Machine-learning estimates, not calculations

Compound & Theory & Remark & Ideal work of separation [J m⁻²] \\
\hline
Al(100)/Rb2Se3(010) junction & ML-estimated r2SCAN+rVV10 & this method failed a lab check: work of separation & 0.42 \\
YNi2(111)/PdAs2(111) junction & ML-estimated r2SCAN+rVV10 & - & 3.91 \\